Estimates for ideal, clean interfaces

Compound & Method & Remark & Work of separation [J/m²] \\
\hline
P-62m Pd2Si(0001) on Fm-3m CaF2(111) & ML-estimated r²SCAN+rVV10 & this method failed a lab check: work of separation & 0.52 \\
Pnnm PtGe2(010) on R-3m B13C2(0001) & ML-estimated r²SCAN+rVV10 & - & 2.42 \\
R3m RbIO3(11-20) on P6222 CrSi2(10-10) & ML-estimated r²SCAN+rVV10 & - & 2.89 \\
Pm-3m TmTl(110) on Fd-3m ScNi2(100) & ML-estimated r²SCAN+rVV10 & - & 2.77 \\
Im-3m Mo(110) on R-3c RhF3(01-12) & ML-estimated r²SCAN+rVV10 & this method failed a lab check: work of separation & 2.69 \\
Pm-3m NbIr3(100) on Cmcm Gd3NbO7(010) & ML-estimated r²SCAN+rVV10 & this method failed a lab check: work of separation & 1.44 \\
P4/mbm Nb3Si2(110) on Fm-3m NaH(100) & ML-estimated r²SCAN+rVV10 & this method failed a lab check: work of separation & 1.02 \\
I4/mcm Co2B(101) on R-3m PtTe(0001) & ML-estimated r²SCAN+rVV10 & - & 1.69 \\
Im-3m W(111) on Cmcm ScGe(001) & ML-estimated r²SCAN+rVV10 & - & 3.62 \\
P4/mmm CuAu(001) on P63/mmc WB2(10-12) & ML-estimated r²SCAN+rVV10 & - & 3.81 \\
Cmcm ZrGe2(001) on Fd-3m La2Sn2O7(100) & ML-estimated r²SCAN+rVV10 & this method failed a lab check: work of separation & 2.22 \\
P4/mmm MnIr(110) on Fd-3m C(100) & ML-estimated r²SCAN+rVV10 & this method failed a lab check: work of separation & 5.5 \\
zinc blende-type BN(110)/Co(0001) interface & ML-estimated r²SCAN+rVV10 & this method failed its lab check & 2.11 \\
Pnma MoGe2(100) on Fm-3m CaO(100) & ML-estimated r²SCAN+rVV10 & this method failed a lab check: work of separation & 0.86 \\
Pm-3m ThTe(111) on P63/mmc Ta2GaC(0001) & ML-estimated r²SCAN+rVV10 & - & 2.9 \\
Pnma PtSi(101) on Cmcm Ca3VN3(001) & ML-estimated r²SCAN+rVV10 & this method failed a lab check: work of separation & 2.22 \\
Pm-3m RuAl(110) on Fddd RuAl2(001) & ML-estimated r²SCAN+rVV10 & this method failed a lab check: work of separation & 4.28 \\
P4/mmm FePt(001) on Pm-3m VRh3(110) & ML-estimated r²SCAN+rVV10 & - & 5.3 \\
Immm Li2PdO2(001) on F-43m ZnTe(110) & ML-estimated r²SCAN+rVV10 & - & 0.28 \\
Fm-3m Al(110) on Fm-3m Ir(100) & ML-estimated r²SCAN+rVV10 & - & 6 \\
NaCl(001)/Co(0001) interface & ML-estimated r²SCAN+rVV10 & this method failed a lab check: a work of adhesion's change between two substrates & 0.49 \\
I4/mmm La2O2Te(102) on Pnma SrCaSn(001) & ML-estimated r²SCAN+rVV10 & - & 0.72 \\
P4/nmm ZrS(001) on Fm-3m GeTe(100) & ML-estimated r²SCAN+rVV10 & this method failed a lab check: work of separation & 0.76 \\
I4/mmm WSi2(001) on Pm-3m TiIr3(100) & ML-estimated r²SCAN+rVV10 & - & 5.37 \\
TaB(111)/La(001) interface & ML-estimated r²SCAN+rVV10 & this method has passed no lab check, and failed one on pairs that react & 2.97 \\
I4/mmm NbGa3(101) on Pnma NiGe(101) & ML-estimated r²SCAN+rVV10 & - & 2.92 \\
P-3m1 Sc2C(0001) on P-3m1 HfTe2(0001) & ML-estimated r²SCAN+rVV10 & - & 1.76 \\
P-6m2 MoP(10-11) on P4_2/ncm AuBr(001) & ML-estimated r²SCAN+rVV10 & this method failed a lab check: work of separation & 0.95 \\
rutile-type SiO2(100)/Sn(100) interface & ML-estimated r²SCAN+rVV10 & this method failed a lab check: a work of adhesion's change between two substrates & 0.35 \\
Fm-3m TbN(100) on Fm-3m LiCl(100) & ML-estimated r²SCAN+rVV10 & - & 0.87 \\
P2_13 CoSi(111) on P-3m1 Ta2C(01-11) & ML-estimated r²SCAN+rVV10 & - & 4.25 \\
Pm-3m Pd3Sn(111) on Pm-3n Mo3Ge(100) & ML-estimated r²SCAN+rVV10 & - & 3.53 \\